Surrogate-model predictions

crystal  symmetry  system  method  remark  result
4H-SiC  P63mc  Mg on C's site next to interstitial Na  surrogate HSE06 hybrid DFT  -  binding energy (> 0 is attractive) for Mg_{C}[-] + Na_{i}[+] → (Mg_{C}-Na_{i})[0] 1.15 eV
hexagonal La2O3  P-3m1  Mo on La's site next to S on O's site  surrogate HSE06 hybrid DFT  shallow levels aren't counted  (8+/7+) charge transition level above the VBM 0.02 eV
wurtzite AlN  P63mc  As on N's site next to interstitial Na  ML-HSE06 hybrid DFT  -  binding energy (> 0 is attractive) for neutral pair from neutral constituents 0.22 eV
cubic Y2O3  Ia-3  I on O's site next to In on Y's site  ML-predicted HSE06 hybrid DFT  shallow levels aren't counted  (3+/2+) charge transition level above the VBM 0.51 eV
HfZrO4  Pc  In on Hf's site next to Si on Zr's site, an ordered alloy  ML-predicted HSE06 hybrid DFT  shallow levels aren't counted  (2+/+) charge transition level above the VBM 0.45 eV
germanium (Ge)  -  N_{Ge}-F_{i} complex  ML-HSE06 hybrid DFT  -  binding energy (> 0 is attractive) for N_{Ge}[-] + F_{i}[-] → (N_{Ge}-F_{i})[2-] 0.31 eV
α-quartz silicon dioxide  -  C_{O}-Zn_{Si} complex  ML-HSE06 hybrid DFT  shallow levels aren't counted  (-/2-) charge transition level below the CBM 2.26 eV
romarchite (stannous oxide)  -  Na_{Sn}-W_{Sn} complex  surrogate HSE06 hybrid DFT  -  binding energy (> 0 is attractive) for neutral pair from neutral constituents 1.02 eV